Machine-learning estimates, not calculations

Calculations on the Mg_Ga–Fe_i center in zincblende gallium(III) arsenide with ML-HSE06 hybrid DFT (remark: shallow levels aren't counted) yield an acceptor ionization energy (0/-) of 1.09 eV. With estimated HSE06 hybrid DFT, we obtain for the Sn_Si–Be_i center in diamond cubic silicon (remark: shallow levels aren't counted) a transition level (2+/0) above Ev of 0.47 eV. With ML-HSE06 hybrid DFT, we obtain for a complex of Cu in an interstitial position and vanadium in an interstitial position in alpha-quartz silicon dioxide (P3_221) (remark: shallow levels aren't counted) an acceptor ionization energy (0/-) of 6.93 eV. Calculations on Nb on Al's site next to a vacancy of Al in wurtzite AlN (P63mc) with estimated HSE06 hybrid DFT (remark: shallow levels aren't counted) yield a triple acceptor level (2-/3-) above Ev of 5.34 eV. With ML-HSE06 hybrid DFT, we obtain for the Al_C–Te_C center in 3C-silicon carbide (remark: shallow levels aren't counted) a double donor level (2+/+) above Ev of 0.8 eV. With estimated HSE06 hybrid DFT, we obtain for the Ga_B–Mg_B center in c-boron nitride (remark: shallow levels aren't counted) a donor level (+/0) above Ev of 0.29 eV. With ML-predicted HSE06 hybrid DFT, we obtain for Ag on Si's site next to Ge on Si's site in β-Si3N4 (P63/m) (remark: shallow levels aren't counted) a donor level (+/0) above Ev of 0.08 eV. With estimated HSE06 hybrid DFT, we obtain for In on Zn's site next to interstitial N in zinc-blende ZnSe (F-43m) (remark: shallow levels aren't counted) a double donor level (2+/+) above Ev of 0.02 eV. Calculations on Ag on Hf's site next to Mg on Hf's site in HfO2 (Pca21) with ML-estimated HSE06 hybrid DFT (remark: shallow levels aren't counted) yield a triple acceptor level (2-/3-) above Ev of 1.64 eV. Calculations on Sr on Ga's site next to interstitial N in β-Ga2O3 (C2/m) with ML-predicted HSE06 hybrid DFT (remark: shallow levels aren't counted) yield an acceptor ionization energy (0/-) of 2.84 eV. Calculations on the In_Ca–P_Ca center in α-calcium fluoride with ML-estimated HSE06 hybrid DFT (remark: shallow levels aren't counted) yield a double acceptor level (-/2-) above Ev of 7.34 eV. Calculations on the Ba_Mo–Mo_i center in 2H-molybdenum(IV) sulfide (P6_3/mmc) with ML-estimated HSE06 hybrid DFT (remark: shallow levels aren't counted) yield a donor level (+/0) above Ev of 0.16 eV.